Estimated by a model fitted to DFT

Na on Hf's site next to Sn on Hf's site in monoclinic HfO2 was studied in estimated HSE06, where its energy gain upon Na_Hf(-1) + Sn_Hf(0) → Na_Hf–Sn_Hf(-1) equals 0.33 eV.

Substitutional Lu on the Al site immediately neighbouring Ti substituting for Al in α-Al2O3 (R-3c) was studied in ML-estimated HSE06, where its binding energy (attraction positive) for Lu_Al(+1) + Ti_Al(+1) → Lu_Al–Ti_Al(+2) equals -0.17 eV.

Cl on N's site next to O on N's site in alpha-GaN was studied in surrogate HSE06, where its charge-neutral pair binding energy equals 0.27 eV.

The first-neighbour pair formed by the B-on-Cu substitution and substitutional As on the O site in cuprite Cu2O was studied in estimated HSE06, where its binding energy associated with As_O(-1) + B_Cu(+1) → As_O–B_Cu(0) equals 1.53 eV.

Zr on Al's site next to interstitial Cr in wurtzite AlN (P63mc) was studied in ML-predicted HSE06 (remark: shallow levels aren't counted), where its +3/+2 ionization level above the VBM equals 1.17 eV.

The W_In-W_In pair in crystalline InGaZnO4, with Ga and Zn ordered in rows was studied in surrogate HSE06, where its stabilization energy of the pair in W_In(+1) + W_In(+1) → W_In–W_In(+2) equals -0.06 eV.

Nb replacing a B atom paired with P in place of one B atom in bulk hexagonal BN was studied in estimated HSE06 (remark: shallow levels aren't counted), where its +1/0 ionization level above the VBM equals 3 eV.

Interstitial Sb atoms in charge state -1 in Sc2O3 (Ia-3) (bixbyite) was studied in estimated HSE06, where its migration barrier equals 1.23 eV.